# Surrogate-model predictions for known or invented materials

formula & space group & system & method & remark & result \\
\hline
orthorhombic BaDy$_2$Se$_4$ & Pnma & at 300 K & ML-r2SCAN+rVV10 & - & monoisotopic lattice thermal conductivity 2.49 W/(m K) \\
I4/mmm TiAl3(112) on P21/c As2Se3(010) & - & - & ML-r2SCAN+rVV10 with HSE06 band edges & this method failed a lab check & n-SBH 1.16 eV \\
monoclinic KCuCrSe$_3$ & P2$_1$/m & - & ML-DFT-r2SCAN & - & shear modulus 19.0 GPa \\
Y5Ru4Ge10 & P4/mbm & (001) surface & ML-DFT-r2SCAN & - & surface energy 1.46 J m⁻² \\
rhombohedral NaK$_2$Ag$_3$P$_2$ & R$\bar{3}$m & - & ML-r2SCAN+rVV10 & - & Tr(κ$_L$)/3 of the isotopically pure material at 300 K (BTE, r2SCAN functional) 1.38 W/(m K) \\
Rb2LiEuBr6 & Fm-3m & - & ML-r2SCAN+rVV10 & - & effective mass of holes 1.88 m0 \\
KSbO3 & Fd-3m & - & ML-DFT-HSE06 & - & clamped-ion dielectric permittivity ε(∞) 3.15 \\
NiRu3Al4 & P4/mmm & - & ML-DFT-r2SCAN & - & bulk elastic modulus 209 GPa \\
KHg2O2I & P6222 & Nd on K's site & ML-DFT-HSE06 & further charges may be stable; 4f levels left out & trap level E$_t$ − E$_v$ (0/-1) 2.80 eV \\
orthorhombic RbSmMnSe$_3$ & Cmcm & - & ML-DFT-HSE06 & - & clamped-ion dielectric permittivity ε(∞) 4.91 \\
monoclinic MgMo$_2$O$_7$ & P2$_1$/c & interstitial hydrogen atom & an ML model of the study of a defect (r2SCAN, against HSE06's band edges) & further charges may be stable & ΔE$_f$ of the defect at midgap under optimal growth conditions for its formation 0.35 eV \\
non-crystalline Si$_{0.8}$Ta$_{0.15}$Y$_{0.05}$O$_{1.871}$N$_{0.119}$ & - & - & an ML model of a learned potential & - & mass density ρ$_m$ 3.15 g/cc \\
cubic Co$_2$TaGe & Fm$\bar{3}$m & - & ML-DFT-r2SCAN & - & bare plasma frequency ω$_{pl}$ 3.47 eV \\
P42/mnm TiO2(100) on R3m InSe(0001) & - & - & ML-r2SCAN+rVV10 with HSE06 band edges & - & E$_v$(TiO$_2$) - E$_v$(InSe) -2.55 eV \\
amorphous SiO2/HfO2 with an oxide layer of 75% Ga and 25% P & - & - & ML-DFT-r2SCAN & a learned potential made the glass; this method failed a lab check; the HfO2 is largely crystalline & change in threshold voltage -0.002 V \\
largely disordered AlTl on amorphous Al2O3 with 2 O/nm² between them & - & - & ML-DFT-r2SCAN & a learned potential made the glass; this method failed a lab check & gate electrode EWF 3.69 eV \\
ErBi2O4I & P4/mmm & I vacancy & ML-DFT-HSE06 & further charges may be stable; 4f levels left out & trap level E$_t$ − E$_v$ (+1/0) 2.15 eV \\
tetragonal CaMg$_3$SiP$_4$ & I4$_1$/a & silicon antisite on the magnesium site & ML-r2SCAN with HSE06 band edges & further charges may be stable & trap level E$_t$ − E$_v$ (+1/0) 1.53 eV \\
orthorhombic Ti$_4$BeP$_2$ & Cmcm & - & ML-DFT-r2SCAN & - & predicted band gap 0.00 eV \\
copper(001)/silicon nitride (10$\bar{1}$0) (α-silicon nitride structure) & - & - & ML-r2SCAN+rVV10 with HSE06 band edges & - & n-SBH 4.03 eV \\
rhombohedral Al$_3$MoO$_6$ & R32 & oxygen vacancy (V$_{O}$) diffusion, ion charge: -2, path: the easiest & ML-r2SCAN on a learned potential's paths & - & migration barrier 1.57 eV \\
Zr2RhB6 & Pbam & - & ML-DFT-r2SCAN & - & bare plasma frequency ω$_{pl}$ 2.93 eV \\
Ba$_3$Ca/alumina & - & - & ML-DFT-r2SCAN & a learned potential made the glass & unrelaxed work of adhesion 2.54 J m⁻² \\
monoclinic Zn$_{12}$Ag$_6$B$_2$Pd$_7$ & P2/m & - & ML-DFT-r2SCAN & - & bare plasma frequency ω$_{pl}$ 5.09 eV \\
amorphous Si82Sc18 oxynitride with 49% N & - & - & ML-r2SCAN+rVV10 & a learned potential made the glass & formation energy -2.10 eV per atom \\
orthorhombic La$_{24}$AlGaCo$_{10}$ & Immm & neutral lanthanum monovacancy, La-rich & ML-DFT-r2SCAN & - & E$_f$ 1.00 eV \\
amorphous Sr55Si45 oxynitride with 28% N & - & - & ML-DFT-r2SCAN & a learned potential made the glass & formation energy -2.59 eV per atom \\
KTa$_{0.5}$Sb$_{0.5}$O$_3$/strontium germanate heterojunction on SrGeO$_3$(001) & - & - & an ML model of a dielectric-dependent hybrid+SOC & this method failed a lab check & E$_c$(SrGeO$_3$) - E$_c$(KTa$_{0.5}$Sb$_{0.5}$O$_3$) -2.49 eV \\
crystalline Hf$_3$GaC$_4$/alumina & - & - & ML-DFT-r2SCAN & a learned potential made the glass & unrelaxed work of adhesion 2.60 J m⁻² \\
orthorhombic MnRh$_6$Al$_5$ & Cmmm & (131) surface & ML-DFT-r2SCAN & - & E$_{ads}$(S) from r2SCAN -1.89 eV \\
non-crystalline 46.5GeO$_2$–22B$_2$O$_3$–27.7SiO$_2$–3.8P$_2$O$_5$ (mol%) & - & - & ML-r2SCAN with HSE06's shift & a learned potential made the glass; this method failed a lab check & predicted Tauc gap 5.83 eV \\
film of LaMg$_3$(100) [Fm$\bar{3}$m] on silver gallium sulfide (110) [I$\bar{4}$2d] & - & - & ML-r2SCAN+rVV10 with HSE06 band edges & this method failed a lab check & n-SBH 0.44 eV \\